| compound | symmetry | case | theory | remark | result |
|---|---|---|---|---|---|
| Tl<sub>2</sub>Zr<sub>2</sub>Te<sub>3</sub> | C2/c | (11-1) facet | ML-r²SCAN+rVV10 | - | surface energy γ 0.47 J m⁻² |
| amorphous SiO2/HfO2 with an oxide layer of 50% Ra and 50% In | - | - | ML-r2SCAN | a learned potential made the glass; this method failed a lab check; the HfO2 is largely crystalline | threshold voltage shift ΔV<sub>th</sub> -0.838 V |
| Fe<sub>2</sub>B/3C-SiC(110) interface | - | - | ML-r2SCAN | - | interface energy per unit area 3.39 J m⁻² |
| Sc<sub>3</sub>Ta<sub>2</sub>Ag<sub>5</sub>Pd<sub>5</sub>Pt<sub>5</sub> | I-4m2 | - | ML-r2SCAN | - | incompressibility 168 GPa |
| Ru | P63/mmc | dilute Mg solute | ML-r2SCAN | - | enthalpy of dissolution of the solute from its elemental form 0.97 eV |
| Ce(111) coating on YF<sub>3</sub>(001) | - | - | ML-r²SCAN+rVV10 with HSE06 band edges | - | electron barrier height 2.81 eV |
| amorphous arsenic-tellurium-sulfur (12 at.% As, 66 at.% Te and 22 at.% S) | - | - | an ML model of a learned potential | - | ρ<sub>mass</sub> 5.12 g/cm^3 |
| Ta<sub>2</sub>Se/ML ZrNCl contact | - | - | ML-r²SCAN+rVV10 | - | work of separation without relaxation 0.31 J m⁻² |